Estimates for ideal, clean interfaces

* P63/mmc BaNiO3(11-20)/P42/mcm AgTaF6(001) interface: ML-estimated r2SCAN+rVV10 work of separation 0.98 J/m²
* R-3c Ni3C(11-23)/P4/mmm NbIr(100) interface: ML-estimated r2SCAN+rVV10 work of separation 4.68 J/m²
* P4/nmm WO3(001)/Ibam Na3AgO2(001) interface: ML-estimated r2SCAN+rVV10 work of separation 0.65 J/m²
* Pm-3m LiTl(110)/C2/m TaAs2(20-1) interface: ML-estimated r2SCAN+rVV10 work of separation 1.51 J/m²